ML estimates for real and hypothetical materials.

UPaRb2S6 (space group Fm-3m, cubic) by ML-r2SCAN+rVV10 => hole effective mass 0.7 m_e